Predictions of a model fitted to DFT.

[ML-r²SCAN] Sr3Sb2TeAs2O12 [#15]: predicted VBM–CBM gap = 2.74 eV
[ML-GGA-PBEsol] Ti9Hf6K4BN18 [#44]: predicted VBM–CBM gap = 0.00 eV
[ML-r2SCAN+rVV10] ZnCuMnP2 [#156]: predicted VBM–CBM gap = 0.00 eV
[ML-r²SCAN] VLi7S2F2 [#44]: predicted VBM–CBM gap = 0.49 eV